These calculated values have been blurred a little, so none is exact.

The approximate DFT (r2SCAN) value of the metastable transition level above valence band (-2/-3) for a complex of a Si substitutional on Zr and a Zr vacancy in monoclinic ZrO2 (P21/c, no. 14) is 0.5 eV.
For the metastable transition level above valence band (+2/+1) of a complex of O at an interstitial site and O at an interstitial site in 4H-SiC (remark: O_i–O_i(+2) can rearrange into a lower defect), approximate DFT (r2SCAN) yields about 0.29 eV.
For a complex of an Al substitutional on Si and an Al substitutional on Si in HfSiO4 (I41/amd, no. 141), we find the approximate hybrid DFT (HSE06) metastable transition level above valence band (0/-1) to be 1.60 eV.
Within the approximate DFT (r2SCAN) approximation, the metastable transition level above valence band (+4/+3) for a complex of a Be substitutional on Ga and a C substitutional on O in monoclinic Ga2O3 takes the value 0.76 eV.
